Estimates, from a fitted model

For each compound: ML-estimated bulk modulus [GPa]; ML-estimated Debye temperature θ_D [K]; ML-estimated highest zone-center phonon frequency [cm⁻¹]; ML-estimated formation enthalpy [eV/atom]; ML-estimated T_m [kelvins]
ZnH4Br2O8 (Pbca): 28.7 300 2164 -0.60 520
ErPt2Si2: 170 240 429 -1.06 1900
Se3P2S8: 11.4 180 607 -0.15 480
Sn(Te3O4)2: 39.9 240 617 -1.00 940
Re1.8V1.2B: 339 480 543 -0.46 2400
Sc2CoO4: 184 600 672 -3.17 2400
Fe0.91Cr0.09Sb2: 89 310 272 -0.08 1100
Co0.951Ni0.049: 187 460 284 0.01 1700